Output of a DFT surrogate for materials that may not exist:

Calculations on the interface of GaSb0.9375As0.0625 with In0.5Al0.25Ga0.25As on a (001) In0.8125Ga0.1875As0.3125P0.6875 substrate with ML-HSE06 + SOC (remark: this method failed a lab check) yield an electron barrier from the first layer into the second of -0.58 eV. With ML-HSE06, we obtain for amorphous Te0.57Ge0.26Se0.08As0.06Si0.03 (remark: a learned potential made the glass) a predicted gap without tail states of 1.37 eV.